SbRe$_{2}$SiC [No. 63] was studied in ML-DFT-r2SCAN, where its shear elastic modulus equals 85 GPa.
Mn on Al's site in Ba8Al10O5(BO3)12 [P-1] was studied in ML-r²SCAN with HSE06 band edges (remark: further charges may be stable), where its (0/-1) acceptor level above the valence band equals 3.6 eV.